| Compound | Space group | Theory | Incompressibility [GPa] |
|---|---|---|---|
| Sc₃ZrRu₂ | P4/mmm | ML-r2SCAN | 106 |